Estimates for ideal, clean interfaces

At the ML-predicted r2SCAN+rVV10 level, hcp Os(0001)/tetragonal Ni2B(110) shows a work of separation of 4.8 J/m².

According to ML-predicted r2SCAN+rVV10, cubic MgAu(100)/tetragonal Ti2N(110) has a work of separation of 3.4 J/m².

At the ML-predicted r2SCAN+rVV10 level, P6/mmm VB2(10-12) on Immm V3B4(110) shows a work of separation of 4.5 J/m².

At the ML-predicted r2SCAN+rVV10 level, NaTl-type LiGa(100)/tetragonal Sr2Nb5O9(001) shows a work of separation of 1.6 J/m².

At the ML-predicted r2SCAN+rVV10 level, a Cu(111) coating on SiC(11−20) (4H structure) (remark: this method failed its lab check) shows a work of separation of 2.7 J/m².

According to ML-predicted r2SCAN+rVV10, rhombohedral NaLuS2(10-14)/β-In2S3(001) has a work of separation of 1 J/m².

At the ML-predicted r2SCAN+rVV10 level, Pnma NiGe(101) on C2/m Sc2Si2O7(110) (remark: this method failed a lab check: work of separation) shows a work of separation of 0.9 J/m².

At the ML-predicted r2SCAN+rVV10 level, rhombohedral GaF3(10-14)/rhombohedral IrF3(10-14) shows a work of separation of 2.7 J/m².

At the ML-predicted r2SCAN+rVV10 level, F-43m InAs(111)A on P63mc CuI(0001)B shows a work of separation of 1 J/m².

According to ML-predicted r2SCAN+rVV10, Im-3m Nb(111) on Fm-3m YN(100) (remark: this method failed a lab check: work of separation) has a work of separation of 2.3 J/m².

At the ML-predicted r2SCAN+rVV10 level, double perovskite Ca3WO6(010)/α-NdB3O6(10-1) shows a work of separation of 1.1 J/m².

At the ML-predicted r2SCAN+rVV10 level, Fd-3m LiZn(111) on R-3m Bi3Se4(0001) shows a work of separation of 1.2 J/m².

At the ML-predicted r2SCAN+rVV10 level, cubic Ti2C(100)/B27-TiB(001) shows a work of separation of 6.2 J/m².

At the ML-predicted r2SCAN+rVV10 level, cubic HoTl(110)/cubic RuAl(111) shows a work of separation of 3.8 J/m².

At the ML-predicted r2SCAN+rVV10 level, I4/mcm Cr5B3(101) on C2/c BiO2(100) (remark: this method failed a lab check: work of separation) shows a work of separation of 3.3 J/m².

At the ML-predicted r2SCAN+rVV10 level, cubic NaBr(100)/orthorhombic MoO3(100) shows a work of separation of 0.2 J/m².